Values estimated by a neural network for real and hypothetical materials (not calculations).

With ML-DFT (r2SCAN), we obtain for the (010) surface plane of terbium manganese antimonide (Tb$_{3}$Mn$_{2}$Sb$_{3}$) (Cmcm) a surface energy of 0.8 J/m2. With ML-r2SCAN+U, we obtain for GaVO4 (P2/c) a predicted band gap of 2.0 eV. With ML-DFT (r2SCAN), we obtain for NaHF$_{2}$ (sodium bifluoride) (R-3m) a hole mass of 8 m_e. With ML-DFT (r2SCAN), we obtain for the Ti-V-Cr-Bi compound Ti$_{5}$VCrBi (R3m) a formation energy of 0.0 eV/atom. Calculations on Te$_{35}$Si$_{24}$As$_{19}$Ga$_{14}$Se$_{8}$ glass with ML-r2SCAN+D3 (remark: a learned potential made the glass) yield a predicted gap without tail states of 1.4 eV. Calculations on PCo$_{6}$SbPt$_{3}$ (P-6m2) with ML-DFT (r2SCAN) yield a predicted band gap of 0.0 eV. With ML-DFT (r2SCAN), we obtain for Au8Ga2Ge (Cmmm) a plasma frequency of 5.8 eV. Calculations on Na$_{3}$NbPo$_{4}$ (P-1) with ML-r2SCAN+rVV10 yield a mean electron effective mass of 1.1 m_e. Calculations on Sr$_{2}$GeO$_{4}$ (strontium orthogermanate) (Pbam) with ML-DFT (r2SCAN) yield a mean linear thermal expansion at 300 K of 13 ppm/K. With ML-r2SCAN+rVV10, we obtain for 2L-Na$_{2}$Sn(OH)$_{6}$ (remark: this method failed a lab check) a work of separation of 0.43 J/m². With ML-r2SCAN+rVV10, we obtain for amorphous Al23Se8Te69 (remark: a learned potential made the glass) a formation energy of -0.2 eV/atom. Calculations on bismuth copper aluminum sulfide (BiCu$_{2}$AlS$_{4}$) (I-42m) with ML-DFT (r2SCAN) yield a predicted band gap of 0.5 eV. Calculations on the Pd-Pt-Au compound Pd$_{6}$PtAu (C2/m) with ML-DFT (r2SCAN) yield a formation energy of 0.0 eV/atom. Calculations on the (010) surface plane of yttrium molybdenum oxide (YMoO$_{4}$) (C2/c) with ML-DFT (r2SCAN) yield an ionization energy of 4.5 eV. Calculations on the Sr-Mn-Zn compound Sr$_{2}$MnZn$_{16}$ (R3m) with ML-DFT (r2SCAN) yield a predicted band gap of 0.0 eV. Calculations on the Ti-Mn-Ir compound Ti$_{6}$Mn$_{5}$Ir (C2/m) with ML-DFT (r2SCAN) yield a formation energy of -0.3 eV/atom. With ML-DFT (r2SCAN), we obtain for Ta$_{2}$O$_{5}$-Nb$_{2}$O$_{5}$-La$_{2}$O$_{3}$ glass (molar ratio 51:29:20) (remark: a learned potential made the glass) a static dielectric constant of 20. With ML-DFT (r2SCAN), we obtain for Cs$_{2}$Pd(CO$_{2}$)$_{2}$Cl$_{2}$ (P-1) a hole mass of 9 m_e. Calculations on Li vacancy in Li2SiSe2S (I4/mmm) with ML-hybrid DFT (HSE06) (remark: further charges may be stable) yield a transition level above valence band (0/-1) of 0.6 eV. Calculations on the point defect P$_\text{Se}$ in GaSe (gallium selenide) (P-6m2) with ML-hybrid DFT (HSE06) (remark: further charges may be stable) yield a transition level above valence band (+1/0) of 0.0 eV. Calculations on the (11-1) surface of Pt4PdSi3 (Pm) with ML-DFT (r2SCAN) yield a surface energy of 1.5 J/m2. Calculations on lithium zinc titanium oxide (Li$_{2}$ZnTiO$_{4}$) (P-1) with ML-DFT (r2SCAN) (remark: without LO-TO splitting) yield a highest zone-center phonon frequency of 696 cm-1. With ML-DFT (r2SCAN), we obtain for cobalt manganese nitride (Co$_{3}$MnN$_{4}$) (I-42m) (remark: without LO-TO splitting) a highest zone-center phonon frequency of 681 cm-1. With ML-DFT (r2SCAN), we obtain for Fe/Mg site exchange in iron magnesium carbide (Fe$_{3}$MgC) (Pm-3m) (charge: 0) an energy to exchange two nearby atoms of 1.9 eV. With ML-DFT (r2SCAN), we obtain for the (101) surface plane of Na$_{5}$AgP$_{6}$O$_{18}$ (P1) a surface energy of 0.4 J/m2. With ML-r2SCAN+rVV10 with HSE06 band edges, we obtain for Cu(111) on MgF2(110) (rutile structure) an electron barrier of 3.0 eV. Calculations on Au$_{5}$GeSb$_{4}$ (I4/m) with ML-DFT (r2SCAN) yield a shear modulus of 20 GPa. Calculations on the (010) surface plane of aluminum iridium selenide (AlIrSe$_{3}$) (Pnma) with ML-r2SCAN+rVV10 yield a surface energy of 0.5 J/m2. Calculations on the (110) surface plane of W-Co compound W$_{5}$Co$_{3}$ (I4/mcm) with ML-BEEF-vdW, on RPBE's structures yield an adsorption energy of CO by BEEF-vdW of -2.1 eV. Calculations on the (101) surface plane of rubidium aluminum indium antimonide (Rb$_{3}$AlInSb$_{3}$) (P4$_{2}$/mnm) with ML-DFT (r2SCAN) yield an ionization energy of 3.2 eV. Calculations on Hf3In2Ga (P-6m2) with ML-DFT (r2SCAN) yield a plasma frequency of 3.9 eV. With ML-DFT (r2SCAN), we obtain for an amorphous SiO$_{2}$/HfO$_{2}$ stack with an oxide layer whose cations are 75% lithium and 25% molybdenum (remark: a learned potential made the glass; this method failed a lab check; the HfO2 is largely crystalline) a threshold shift of -0.87 V.